Learned estimates of DFT results (not calculations):

With ML-DFT (r2SCAN), we obtain for NbCu$_2$AgSe$_4$ in P-42m a mean linear thermal expansion at 300 K of 13.8 ppm/K.
Calculations on Zr$_3$Y$_2$BaF$_{20}$ in P6$_3$ with ML-r2SCAN, quasi-harmonic to first order yield a mean linear thermal expansion at 300 K by r2SCAN of 15.6 10⁻⁶/K.
Calculations on CaOF in C2/m with ML-DFT (r2SCAN) yield a mean linear thermal expansion at 300 K of 15.2 ppm/K.
Calculations on CaYMgNbO6 in P21 with ML-DFT (r2SCAN) yield a mean linear thermal expansion at 300 K of 9.0 ppm/K.
Calculations on Co$_{14}$Mg$_4$LaSi$_{21}$ in P6$_3$/mmc with ML-DFT (r2SCAN) yield a mean linear thermal expansion at 300 K of 9.1 ppm/K.
Calculations on In$_6$Pd$_4$La in P-6m2 with ML-r2SCAN, quasi-harmonic to first order yield a mean linear thermal expansion at 300 K by r2SCAN of 14.7 10⁻⁶/K.
With ML-r2SCAN, quasi-harmonic to first order, we obtain for MgZr2MoN4 in I-4m2 a mean linear thermal expansion at 300 K by r2SCAN of 7.4 10⁻⁶/K.
With ML-DFT (r2SCAN), we obtain for Sr8Ag2Ge in Cm a mean linear thermal expansion at 300 K of 18.0 ppm/K.